- interface of ZnSTe (Te content 43.75%) with In0.0625Al0.1875Ga0.75P, (001) orientation, at the in-plane lattice constant of InP: ML-HSE06 + spin-orbit coupling (remark: this method failed a lab check) VBO (ZnS0.5625Te0.4375 relative to In0.0625Al0.1875Ga0.75P) -0.23 eV
- interface of Si0.59375Ge0.28125Sn0.125 with Si, (110) orientation, at the in-plane lattice constant of Ge: ML-HSE06 + spin-orbit coupling (remark: this method failed a lab check) VBO (Si0.59375Ge0.28125Sn0.125 relative to Si) 0.29 eV
- interface of CdSTe (Te content 81.25%) with CdSeTe (Te content 43.75%), (001) orientation, at the in-plane lattice constant of Cd0.375Mg0.625Te: ML-HSE06 + spin-orbit coupling (remark: this method failed a lab check) VBO (CdS0.1875Te0.8125 relative to CdSe0.5625Te0.4375) 0.13 eV
- interface of In0.625Ga0.375As0.5P0.5 with InAsP (P content 43.75%), (001) orientation, at the in-plane lattice constant of InP: ML-HSE06 + spin-orbit coupling (remark: this method failed a lab check) VBO (In0.625Ga0.375As0.5P0.5 relative to InAs0.5625P0.4375) -0.07 eV
- interface of ZnTe with InP, (001) orientation, at the in-plane lattice constant of In0.875Ga0.125As0.8125P0.1875: ML-HSE06 + spin-orbit coupling (remark: this method failed a lab check) VBO (ZnTe relative to InP) 0.35 eV
- AlAs0.8125Sb0.1875/GaN on GaAs(001): ML-HSE06 + spin-orbit coupling (remark: this method failed a lab check) VBO (AlAs0.8125Sb0.1875 relative to GaN) 0.87 eV
- interface of InPSb (Sb content 31.25%) with In0.4375Al0.4375Ga0.125As0.1875P0.8125, (001) orientation, at the in-plane lattice constant of In0.375Al0.625As: ML-HSE06 + spin-orbit coupling (remark: this method failed a lab check) VBO (InP0.6875Sb0.3125 relative to In0.4375Al0.4375Ga0.125As0.1875P0.8125) 0.86 eV
- AlP0.3125Sb0.6875/In0.375Al0.625Sb on InAs0.5Sb0.5(001): ML-HSE06 + spin-orbit coupling (remark: this method failed a lab check) VBO (AlP0.3125Sb0.6875 relative to In0.375Al0.625Sb) -0.09 eV
- interface of SiGe (Ge content 25%) with Zn0.25Mg0.75S0.6875Se0.3125, (001) orientation, at the in-plane lattice constant of Si0.5Ge0.5: ML-HSE06 + spin-orbit coupling (remark: this method failed a lab check) VBO (Si0.75Ge0.25 relative to Zn0.25Mg0.75S0.6875Se0.3125) 1.87 eV
- In0.9375Ga0.0625As0.875Sb0.125/GaAs0.0625Sb0.9375 on In0.25Al0.75As(001): ML-HSE06 + spin-orbit coupling (remark: this method failed a lab check) VBO (In0.9375Ga0.0625As0.875Sb0.125 relative to GaAs0.0625Sb0.9375) -0.51 eV
- interface of InAlP (In content 68.75%) with In0.3125Al0.6875As0.75P0.25, (001) orientation, at the in-plane lattice constant of InP: ML-HSE06 + spin-orbit coupling (remark: this method failed a lab check) VBO (In0.6875Al0.3125P relative to In0.3125Al0.6875As0.75P0.25) -0.17 eV
- interface of InGaSb (In content 68.75%) with MgSTe (Te content 93.75%), (001) orientation, at the in-plane lattice constant of CdSe0.0625Te0.9375: ML-HSE06 + spin-orbit coupling (remark: this method failed a lab check) VBO (In0.6875Ga0.3125Sb relative to MgS0.0625Te0.9375) 1.43 eV
- In0.5Ga0.5P/Al0.1875Ga0.8125As0.875P0.125 on GaAs(001): ML-HSE06 + spin-orbit coupling (remark: this method failed a lab check) VBO (In0.5Ga0.5P relative to Al0.1875Ga0.8125As0.875P0.125) -0.32 eV
- interface of InAlP (In content 62.5%) with GaAsP (P content 6.25%), (001) orientation, at the in-plane lattice constant of InP: ML-HSE06 + spin-orbit coupling (remark: this method failed a lab check) VBO (In0.625Al0.375P relative to GaAs0.9375P0.0625) -0.67 eV
- interface of Al0.9375Ga0.0625P0.0625Sb0.9375 with In0.5Ga0.5As0.5Sb0.5, (001) orientation, at the in-plane lattice constant of GaAs: ML-HSE06 + spin-orbit coupling (remark: this method failed a lab check) VBO (Al0.9375Ga0.0625P0.0625Sb0.9375 relative to In0.5Ga0.5As0.5Sb0.5) -0.14 eV
- interface of In0.4375Al0.5625As0.4375P0.5625 with Al0.125Ga0.875As0.5625Sb0.4375, (110) orientation, at the in-plane lattice constant of GaSb: ML-HSE06 + spin-orbit coupling (remark: this method failed a lab check) VBO (In0.4375Al0.5625As0.4375P0.5625 relative to Al0.125Ga0.875As0.5625Sb0.4375) -0.63 eV